Every entry in this file is a machine-learned estimate of what the listed functional would return, not a calculated or measured result. Some random noise has been added.

For the work of separation (relaxed, with the impurity staying on whichever surface gives the lower energy) of Ni (001) on Ga$_{2}$O$_{3}$ (010) (β-gallia structure) with carbon impurities at 1.4e15 cm⁻² between them (remark: this method failed a lab check: a work of adhesion's change between two substrates), ML-r2SCAN+rVV10 yields about 1.33 J/m2.
ML-r2SCAN+rVV10 predicts the relaxed work of separation (cost per unit area of detaching the film, with the impurity on the more favourable face) for Rh (111) in contact with Ti-terminated Ti$_{3}$SiC$_{2}$ (0001) (312 MAX structure) across an interface containing fluorine impurities at 1.1e15 cm⁻² (remark: this method has passed no lab check, and failed one on pairs that react) to be about 0.6 J/m2.
Checked the ML-r2SCAN+rVV10 work of separation (relaxed, with the impurity staying on whichever surface gives the lower energy) for an interface holding 6.1 atoms/nm² of carbon between TiAl (101) and HfO$_{2}$ (210) (polar orthorhombic hafnia structure) (remark: this method failed a lab check: a work of adhesion's change between two substrates) and got 1.6 J/m2.
System: Ta$_{3}$N$_{5}$ (011) (pseudobrookite structure) covered first with an amount of carbon equivalent to 0.29 ML and then with Co (0001) (remark: this method failed its lab check); functional: ML-r2SCAN+rVV10; relaxed separation work: about 1.5 J/m2.
For the work of separation for Au (001) bonded to IrO$_{2}$ (100) (rutile structure) with 8.3 atoms of manganese per square nanometre in between (remark: not checked against measurements), the ML-DFT-r2SCAN value is 1.70 J/m2.
For WC-terminated W$_{2}$C (110) (ζ-Fe2N structure) covered first with oxygen at an areal density of 2.5 nm^-2 and then with W (110) (remark: not checked against measurements), the ML-DFT-r2SCAN relaxed separation work is 3.6 J/m2.
For an overlayer of Rh (001) on LaScO$_{3}$ (100) (orthorhombic perovskite structure) with titanium at a coverage of 1 ML at the buried interface (remark: not checked against measurements), the work of separation (relaxed, with the impurity staying on whichever surface gives the lower energy) at the ML-DFT-r2SCAN level of theory is about 2.0 J/m2.
If you need the impurity-modified work of separation for Co (0001) deposited over chlorine at a dose of 9.3e14 cm^-2 on TiO$_{2}$ (101) (rutile structure) (remark: this method failed a lab check: a work of adhesion's change between two substrates), ML-r2SCAN+rVV10 gives 0.38 J/m2.
Here the relaxed film-substrate work of separation for the Al$_{3}$Sc (111)-on-ZrC (001) (rock salt structure) interface carrying 6.8 atoms/nm² of hydrogen (remark: not checked against measurements) is given by ML-DFT-r2SCAN as 1.5 J/m2.
For reference, the ML-DFT-r2SCAN work of separation for an interface holding 9.7e14 oxygen atoms per square centimetre between In (101) and Ni$_{2}$Si (210) (Co2Si structure) (remark: not checked against measurements) is 1.27 J/m2.
The work of separation (relaxed, with the impurity staying on whichever surface gives the lower energy) obtained with ML-DFT-r2SCAN for Nb (110) on Ta$_{2}$B (101) (CuAl2 structure) with 4.6 atoms of fluorine per square nanometre trapped beneath the film (remark: not checked against measurements) is 2.14 J/m2.
With the ML-DFT-r2SCAN functional, the relaxed separation energy per unit area for a film of Mo (110) on CaF$_{2}$ (111) (fluorite structure) with 5.2 carbon atoms per square nanometre at the interface (remark: not checked against measurements) works out to 0.0 J/m2.
With ML-DFT-r2SCAN, the interfacial work of separation for Cd (0001) deposited over boron at 1/2 monolayer coverage on YTaO$_{4}$ (-111) (M′-fergusonite structure) (remark: not checked against measurements) is 0.3 J/m2.
